Rough figures, taken from calculations and perturbed at random

[approximate DFT-HSE06] monoclinic ZrO₂, Y_Zr-N_O associate (remark: N_O–Y_Zr(+6) has rearranged away from the named sites; the host may rearrange around N_O–Y_Zr(+6); N_O–Y_Zr(+6) may not be converged; the host may rearrange around Y_Zr(+1)): E_bind (positive if bound) for N_O (q = +5) + Y_Zr (q = +1) ⇌ (N_O-Y_Zr) (q = +6) = 0.71 eV